Approximate values from a learned model for known or invented materials

ML-r2SCAN+rVV10 with HSE06 band edges run on P-3m1 BaMg2Bi2(0001) on C2/c Al2Ge2O7(100) finished: valence offset (film less substrate) = 4.41 eV
ML-r2SCAN+rVV10 with HSE06 band edges run on P42/mnm ZnF2(100) on I4/mmm Bi2O2Se(103), fit 2 finished: valence offset (film less substrate) = -3.55 eV
ML-r2SCAN+rVV10 with HSE06 band edges run on P3̄m1 TiS₂(0001)/Fm3̄m NaBr(100) junction finished: valence offset (film less substrate) = 0.72 eV
ML-r2SCAN+rVV10 with HSE06 band edges run on P4/nmm LaOBr(001) on C2/c Ba2ZnO3(001) finished: valence offset (film less substrate) = -1.94 eV
ML-r2SCAN+rVV10 with HSE06 band edges run on P4₂/mnm GeO₂(100)/Pnma Sb₂Se₃(101) junction finished: valence offset (film less substrate) = -3.00 eV
ML-r2SCAN+rVV10 with HSE06 band edges run on 6H SiC(10-10) on I-42m Cu2CdGeTe4(001) finished: valence offset (film less substrate) = -1.26 eV
ML-r2SCAN+rVV10 with HSE06 band edges run on P3̄m1 Ho₂O₂Se(0001)/I4/mcm TlSe(110) junction (remark: 4f levels left out) finished: valence offset (film less substrate) = -0.25 eV
ML-r2SCAN+rVV10 with HSE06 band edges run on I41/amd Mg2NF(101) on P-3m1 Tm2O2S(0001), fit 2 (remark: 4f levels left out) finished: valence offset (film less substrate) = 0.89 eV
ML-r2SCAN+rVV10 with HSE06 band edges run on Pnna BiTaO₄(010)/F4̄3m SiGe(110) junction finished: valence offset (film less substrate) = -2.78 eV
ML-r2SCAN+rVV10 with HSE06 band edges run on R-3m RbTbSe2(10-14) on Pnma PbCl2(101), fit 3 (remark: 4f levels left out) finished: valence offset (film less substrate) = 2.19 eV
ML-r2SCAN+rVV10 with HSE06 band edges run on F4̄3m ZnS(100)/R3̄m SrZrN₂(101̄4) junction finished: valence offset (film less substrate) = -0.80 eV
ML-r2SCAN+rVV10 with HSE06 band edges run on F-43m CuBr(111)A on Pm-3m Zn3AsF3(100) finished: valence offset (film less substrate) = 0.54 eV
ML-r2SCAN+rVV10 with HSE06 band edges run on R3̄ CaPtF₆(011̄2)/R3̄ MgTiO₃(011̄2) junction finished: valence offset (film less substrate) = -0.54 eV
ML-r2SCAN+rVV10 with HSE06 band edges run on F-43m AlP(110) on P63mc CdSe(10-10) finished: valence offset (film less substrate) = -0.03 eV
ML-r2SCAN+rVV10 with HSE06 band edges run on R3̄m Sb₂Te₂Se(0001)/R3̄m GaGeTe(0001) junction finished: valence offset (film less substrate) = -0.03 eV
ML-r2SCAN+rVV10 with HSE06 band edges run on Cmce KO(110) on P-3m1 CaMg2As2(10-11) finished: valence offset (film less substrate) = -2.04 eV
ML-r2SCAN+rVV10 with HSE06 band edges run on R3̄m KBiS₂(101̄4)/Pmc2₁ AlInN₂(100) [wurtzite (11-20)] junction finished: valence offset (film less substrate) = -0.24 eV
ML-r2SCAN+rVV10 with HSE06 band edges run on F4̄3m ZnTe(110)/P6₃mc ZnO(0001)A junction, lattice match 2 finished: valence offset (film less substrate) = 1.89 eV
ML-r2SCAN+rVV10 with HSE06 band edges run on Fd3̄m MgRh₂O₄(111)/R3̄c AlF₃(011̄2) junction finished: valence offset (film less substrate) = 6.52 eV
ML-r2SCAN+rVV10 with HSE06 band edges run on R-3m KYS2(0001) on P-4m2 InGaAs2(100) [zincblende (110)], fit 3 finished: valence offset (film less substrate) = 0.47 eV
ML-r2SCAN+rVV10 with HSE06 band edges run on F4̄3m AlP(110)/Pm3̄m SrTiO₃(100) junction finished: valence offset (film less substrate) = 2.27 eV
ML-r2SCAN+rVV10 with HSE06 band edges run on P63/mmc MoSe2(0001) on R-3m Bi2Se3(0001) finished: valence offset (film less substrate) = 0.43 eV
ML-r2SCAN+rVV10 with HSE06 band edges run on F4̄3m BeS(110)/Fd3̄m MgAl₂O₄(100) junction finished: valence offset (film less substrate) = 2.54 eV
ML-r2SCAN+rVV10 with HSE06 band edges run on F4̄3m ZnTe(110)/Pnma NaMgF₃(001) junction finished: valence offset (film less substrate) = 5.63 eV
ML-r2SCAN+rVV10 with HSE06 band edges run on P4₁2₁2 MgAs₄(101)/I4̄2m Cu₂CdSnS₄(001) junction finished: valence offset (film less substrate) = 0.28 eV
ML-r2SCAN+rVV10 with HSE06 band edges run on P3₂21 SiO₂(101̄0)/Cmc2₁ SrBi₂Ta₂O₉(100) junction finished: valence offset (film less substrate) = -1.34 eV
ML-r2SCAN+rVV10 with HSE06 band edges run on P21/c Sr2B2O5(101) on P63mc ZnO(0001)A finished: valence offset (film less substrate) = -0.72 eV
ML-r2SCAN+rVV10 with HSE06 band edges run on Fm3̄m KF(100)/P6₃/mmc MoSe₂(0001) junction, lattice match 2 finished: valence offset (film less substrate) = -2.70 eV
ML-r2SCAN+rVV10 with HSE06 band edges run on Pna2₁ BeSiN₂(120)/C2/m As₂S₃(100) junction finished: valence offset (film less substrate) = -1.58 eV
ML-r2SCAN+rVV10 with HSE06 band edges run on P2₁2₁2₁ BaGeO₃(001)/I4₁/amd NbBO₄(110) junction finished: valence offset (film less substrate) = 0.31 eV
ML-r2SCAN+rVV10 with HSE06 band edges run on P6₃/mmc WS₂(0001)/P4̄m2 AlInP₂(100) [zincblende (110)] junction finished: valence offset (film less substrate) = 0.32 eV
ML-r2SCAN+rVV10 with HSE06 band edges run on P63cm YInO3(10-10) on Pa-3 ZnSe2(110), fit 2 finished: valence offset (film less substrate) = -2.10 eV